Machine-learning estimates, not calculations

| Crystal | Theory | Remark | Work of separation W_sep [J m⁻²] |
|---|---|---|---|
| Ni3Si(110) [Pm-3m]/CrB(010) [Cmcm] junction | ML-r2SCAN+rVV10 | - | 5.07 |
| Fm-3m Rb2S(111) on R-3c RhF3(01-12) | ML-r2SCAN+rVV10 | - | 0.95 |
| Au(100) [Fm-3m]/SrS2(001) [I4/mcm] junction | ML-r2SCAN+rVV10 | this method failed a lab check: work of separation | 1.41 |
| NaLuS2(10-14) [R-3m]/AlInP2(001) [P-4m2] [zincblende (100)] junction | ML-r2SCAN+rVV10 | - | 0.93 |